Al2Br8KRb [R-3]; ML-r²SCAN + SOC; bandgap (r2SCAN, SOC included) 5.02 eV
BiNb$_{6}$Rh$_{5}$ [Immm]; ML-DFT-r2SCAN; E$_{coh}$ per atom 6.03 eV per atom
FeHfO$_{3}$ [C2/m]; ML-DFT-r2SCAN; maximum local magnetic moment 3.25 Bohr magnetons
Ca$_{2}$Sb$_{2}$Zn [Cmc2$_{1}$]; ML-r²SCAN+rVV10 and r²SCAN; maximum thickness-shear-mode (TSM) coupling coefficient k² 27.4 %
CaGeSe$_{3}$ [C2/m]; ML-r²SCAN+rVV10; C$_{66}$ 15.0 GPa
Ag4MgGe2S7 [Cc], V on Mg's site, in the growth that favours it most; ML-r²SCAN with HSE06 band edges (remark: further charges may be stable); formation energy in the +1 charge state with the Fermi level at the valence band maximum -0.29 eV
Fe$_{10}$Li$_{3}$Nd$_{3}$Si$_{9}$ [P$\bar{4}$3m]; ML-DFT-r2SCAN (remark: 4f moments left out); maximum local magnetic moment 2.58 Bohr magnetons
amorphous silicon aluminum zinc oxide (Al/(Si+Al+Zn) = 0.15, Zn/(Si+Al+Zn) = 0.11); ML-r²SCAN+rVV10 (remark: a learned potential made the glass); mean bond distance 1.675 Å
Co$_{3}$FeO$_{24}$P$_{6}$Ta$_{2}$ [R3]; ML-r²SCAN+U; energy offset ΔE to the next same-spin valence band 0.033 eV
ordered Ba$_{0.25}$Sr$_{0.75}$O [R32]; ML-r²SCAN+rVV10 and r²SCAN; maximum polar-mode LO frequency ω$_{LO}$ 461 cm^-1
AlSnV$_{6}$ [Pm$\bar{3}$]; ML-DFT-r2SCAN; reflectivity (650 nm) 55.9 %
C$_{4}$LiMg$_{8}$ [C2/m]; ML-DFT-r2SCAN; Fermi-level density of states 0.193 per eV per atom
GeOS$_{2}$Sr [C2]; ML-r²SCAN shifted to the HSE06 gap; long-wavelength limit of the optical refractive index n$_{∞}$ 2.03
Ba3In2B7P7O34 [Pnma]; ML-DFT-r2SCAN; zone-center wavenumber ν$_{LO}$ of the highest longitudinal mode 1378 cm^-1
Mn$_{2}$Na$_{2}$O$_{7}$ [C2/c]; ML-r²SCAN+U; energy offset ΔE to the next same-spin valence band 0.006 eV
B$_{9}$LuO$_{18}$Sr$_{3}$ [P6$_{3}$/m]; ML-DFT-r2SCAN; m$_{h}$* along c 6.3 m₀
ordered ZnTe$_{0.5}$Se$_{0.5}$ [Cc]; ML-r²SCAN+rVV10 shifted to the HSE06 gap; absorption threshold for vertical transitions at α = 1 μm⁻¹ 2.22 eV
K6Ti3Sn6PbSe16 [C2/m]; ML-DFT-r2SCAN; vib. free energy (1000 K) -497 meV atom⁻¹
Al$_{12}$Co$_{2}$La$_{3}$Sn$_{10}$Y$_{6}$ [I4/mmm]; ML-DFT-r2SCAN; interband contribution to ε$_{2}$ at 2 eV 21.7
Au$_{2}$Ca$_{4}$Ga$_{3}$ [P$\bar{3}$m1]; ML-DFT-r2SCAN; interband ε$_{2}$ averaged over 800–2500 nm 42.8
Ag$_{3}$MgSr$_{2}$ [P4/mmm]; ML-DFT-r2SCAN; E$_{coh}$ per atom 2.48 eV per atom
BaSr2LaPd [P4/mmm]; ML-DFT-r2SCAN; E$_{coh}$ per atom 2.98 eV per atom
La2C2Se [P4332]; ML-DFT-r2SCAN (remark: probably metallic, and in good metals electrons carry most of the heat); amorphous limit of the lattice thermal conductivity 0.668 W/(m·K)
BCHfSi [Pc]; ML-DFT-r2SCAN; interband contribution to ε$_{2}$ at 1.25 eV 15.3